Estimates, from a fitted model

For each compound: ML-estimated refractive index; ML-estimated room-temperature thermal conductivity [W m⁻¹ K⁻¹]; ML-estimated shear modulus [GPa]; ML-estimated melting point [K]; ML-estimated formation enthalpy [eV/atom]
Ca0.9Sr0.1Si2B2O8, 1.63 3.79 70 1500 -3.10
orthorhombic InIO2F2 [Pca21, No. 29], 1.83 1.50 18.6 830 -1.57
LiHCZn2, 2.74 3.62 48.7 910 -0.08
BBr [F-43m], 1.86 7.4 8.6 490 -0.31
SH4KF3, 1.43 1.04 6.9 390 -1.51
Cs3LiFeCl6, 1.64 0.65 8.6 750 -1.96
PbHfGe2O7, 2.00 1.86 44.8 1600 -2.28
SnIn6Te10, 3.14 0.65 12.6 930 -0.39
Na6Zn2C4SeO16, 1.55 1.34 22.1 930 -1.78
Rb2Hg2S3O12, 1.66 1.06 15.4 760 -1.50
Na1.79Ag0.21MoO4, 1.76 1.59 20.9 990 -2.04
K3FeC6O6, 1.64 2.53 15.7 880 -1.10
KP(BH2)2, 1.74 2.97 8.4 620 -0.32
As0.62Sb1.38O3, 2.06 1.64 18.2 800 -1.45
Ca2GeBr2O3 [I4], 1.76 1.97 20.7 1300 -2.55
Na2O4SiSr, 1.62 2.04 38.5 1700 -2.83
ZnCuH8Cl4O4, 1.66 1.90 12.0 520 -1.08
LiBrO3, 1.71 1.43 19.4 570 -0.74
Tl2SnBr6, 2.09 0.484 8.8 700 -0.93
BaYO2(NO3), 1.80 1.74 30.5 1400 -2.37
Cs3ClF6, 1.45 0.51 6.3 570 -2.10
Ba2ZnP2, 3.07 1.28 22.8 1500 -1.05
RbBaF3, 1.42 1.89 17.4 1300 -3.64
MnAs2H15C9N17, 1.70 2.67 8.8 480 0.03
Na2BaCaP2O8, 1.64 2.04 40.3 1600 -2.99
NdBeSbO, 3.40 4.30 40.3 1900 -1.85
Rb3EuSc2Si6O18, 1.65 3.24 44.5 1700 -3.23
cubic Ce2Ti0.3Sn1.7O7 [Fd-3m, No. 227], 2.09 2.86 77 2100 -3.02
LiNO2, 1.53 2.54 14.8 520 -1.00
Sr3Sc4As3H3S18, 2.37 1.07 17.6 1000 -1.22
LiHoS2, 2.32 2.87 32.7 1800 -2.10
Zn(NH3)2I2, 1.78 1.41 7.5 560 -0.50